# Properties predicted by machine learning for known or invented materials (not first-principles results)

## Pt(111) on LiGaO2(010) (β-NaFeO2 structure)
ML-r2SCAN+rVV10 with HSE06 band edges results
Schottky barrier Φn: 2.2 eV

## amorphous Al0.9Ta0.1O1.16N0.29/InP stack
ML-r2SCAN with hybrid band edges results
remark: a learned potential made the glass; this method failed a lab check
conduction-band offset ΔEc (Al0.9Ta0.1O1.16N0.29 relative to InP): 2.6 eV

## Rb5LaS4 (space group C2/m)
ML-HSEsol results
remark: without LO-TO splitting
highest-frequency Γ mode without LO–TO splitting: 249 1/cm

## tetragonal BaSr3SbAsO (space group I4mm, #107)
ML-HSE06 results
predicted band-gap energy: 1.4 eV

## AgCrSe2 (space group P63mc)
ML-r2SCAN+rVV10, with HSE06's ε∞ results
low-frequency dielectric constant: 15

## Pd(001) deposited on Ca-terminated CaSnO3(010) (orthorhombic perovskite structure)
ML-r2SCAN+rVV10 with HSE06 band edges results
Schottky barrier Φn: 1.2 eV

## In0.86Ti0.07Sn0.07O1.57 glass
ML-r2SCAN+rVV10 results
remark: a learned potential made the glass
Young modulus: 110 GPa

## monoclinic Cu8Cd7NiO16 (space group C2/m, #12), (1 0 -1) facet
ML-r2SCAN results
ionization energy: 4.6 eV

## orthorhombic copper metavanadate (space group Amm2, #38)
ML-r2SCAN+U results
remark: without LO-TO splitting
highest-frequency Γ mode without LO–TO splitting: 1016 1/cm

## Sc2Os3Ir (space group P63/mmc), (0001) surface
ML-r2SCAN results
γ_surf: 2.5 J/m²

## Sr3Sc2WO9 (space group Cmmm)
ML-r2SCAN results
low-frequency dielectric constant: 41

## monoclinic Y3ScSe6 (space group P2_1/m, #11), (1 0 -1) facet, from the bulk band edges
ML-HSE06 results
ionization energy: 5.7 eV

## Ba2Pd2Si (space group Fdd2), neutral Ba vacancy, Ba-rich
ML-LDA results
energy of formation: 1.8 eV

## YNi/AlGaN2(0001) contact
ML-r2SCAN with HSE06 band edges results
remark: this method failed a lab check
Schottky barrier Φn: 1.0 eV

## tetragonal Pd5Pt2 (space group I4/mmm, #139), (0 0 1) facet
an ML model of the study of adsorption in HSE06 (starting from r2SCAN's structures) results
F adsorption energy (HSE06): 0.6 eV

## interface of CaZrO3 with NaSbO3, pseudomorphic on PrGaO3(001)
an ML model of a dielectric-dependent hybrid+SOC results
remark: this method failed a lab check
valence-band offset (CaZrO3 minus NaSbO3): 0.6 eV